Formula & Symmetry & Functional & Result \\
\hline
NaSbS2 & Fd-3m & ML-r2SCAN & r2SCAN electronic dielectric constant 8.6 \\
Ba2SrNi3O9 & R-3c & ML-r²SCAN+U and HSE06 & high-frequency dielectric constant 5.40 \\
CdBe2Te3 & Cc & ML-r2SCAN & r2SCAN electronic dielectric constant 7.23 \\
MgP2O6 & Amm2 & ML-r2SCAN & high-frequency dielectric constant 2.29 \\
Al9O3N7 & R3m & ML-r2SCAN & r2SCAN electronic dielectric constant 3.80 \\
KCaMgAlS4 & Pc & ML-r2SCAN & high-frequency dielectric constant 3.77 \\
dipotassium ditelluride (K2Te2) & Pbam & ML-HSE06, on the structure from r²SCAN+rVV10 & ion-clamped dielectric constant from the HSE06 hybrid functional 5.35 \\
ordered Zn0.5Hg0.5Se & I-42d & ML-r2SCAN & high-frequency dielectric constant 9.1 \\
Cs2Mg2Zr2Bi4W2O23 & P21/c & ML-HSE06 & high-frequency dielectric constant 4.02 \\
CaTiZn4O7 & R-3m & ML-r2SCAN & r2SCAN electronic dielectric constant 4.52 \\
AgBiCr4O14 & I4 & ML-HSE06 & high-frequency dielectric constant 4.27 \\
Ba7CuTa16O48 & Cm & ML-B3LYP & high-frequency dielectric constant 3.81 \\
yttrium orthocobaltite (YCoO3) & P-1 & ML-HSE06 & high-frequency dielectric constant 5.19 \\
Sm6Ge2S15 & P21/c & ML-r²SCAN and r²SCAN+rVV10 & high-frequency dielectric constant 7.29 \\
Dy3Be2Br2Cl11 & P21 & ML-HSE06 & high-frequency dielectric constant 3.04 \\
LiYP4N8 & C2/c & ML-r2SCAN & high-frequency dielectric constant 4.43 \\